Surrogate-model predictions

formula; space group; system; method; remark; (+5/+3) level measured from the valence band maximum [eV]
anatase TiO2; I41/amd; nearest-neighbour configuration of a single O interstitial and P substituting for O; ML-predicted HSE06; shallow levels aren't counted; 2.2